Within ML-r2SCAN+rVV10, Rb₂ZrSc₂Ag₂Se₃S₄ (P3̄m1) is found to have a K_0 of 52 GPa. SiO₂–TiO₂–ZnO–Al₂O₃ glass (58.3 mol% SiO₂, 22.9 mol% TiO₂, 14.6 mol% ZnO, 4.2 mol% Al₂O₃) was studied in ML-r2SCAN+rVV10 (remark: a learned potential made the glass), where its ΔE_form equals -2.90 eV/atom. the Sr-terminated SrZrO₃(101) (orthorhombic perovskite structure)/Fe(110) interface was studied in ML-r2SCAN+rVV10 with HSE06 band edges, where its n-type barrier height equals 1.34 eV. C₇H₁₉CoN₁₂ (P1̄) (calculated at 300 K) was studied in ML-r2SCAN, where its lattice thermal conductivity without isotope scattering equals 1.68 W/(m·K). Within ML-r2SCAN, Tl3SbS3 (P-1) is found to have an electronic dielectric constant of 8.6. Within an ML model of a learned potential, Ge₂₆Se₇₄ glass (at.%) is found to have a mass per unit volume of 3.88 g/cm3. Within ML-r2SCAN, YGa₆ on a ZnS(110) substrate is found to have an interface energy of -0.20 J/m². The (012) surface of La4Zn6InRuRh3 (P-1) was studied in ML-r2SCAN, where its specific surface energy equals 1.05 J/m². The (110) facet of calcium fluorobromide (CaBrF) (P2) (from the bulk band edges) was studied in ML-r2SCAN, where its ionization potential equals 7.46 eV. The (100) surface of Ba2P2S6 (P21/c) (from the bulk band edges) was studied in ML-HSE06, where its ionization potential equals 6.30 eV. Within ML-r2SCAN+rVV10 with HSE06 band edges, Fd-3m PrPt2(110) on Fm-3m SnF3(111) (remark: this method failed a lab check; 4f levels left out) is found to have an n-type barrier height of 0.76 eV. Within ML-r2SCAN, Ag₂Mg₂WO₆ (C2/m) is found to have a formation enthalpy of -1.98 eV/atom. SiO₂–ZrO₂ glass (67 mol% SiO₂, 33 mol% ZrO₂) was studied in ML-r2SCAN+rVV10 (remark: a learned potential made the glass), where its density (d) equals 3.14 g/cm3. Within ML-r2SCAN with HSE06 band edges, CaBi₂ on a 4H-SiC(0001̄) substrate (remark: this method failed a lab check) is found to have an n-type barrier height of 2.29 eV. A neutral strontium vacancy defect in BaSrTeO₅ (Pnma) (Sr-rich regime) was studied in ML-r2SCAN, where its E_f equals 9.87 eV. Within ML-r2SCAN+rVV10, Ca₅At₂SeCl₆ (P2₁2₁2) is found to have an isotopically pure average lattice thermal conductivity at 300 K (r2SCAN, BTE) of 1.00 W/(m·K).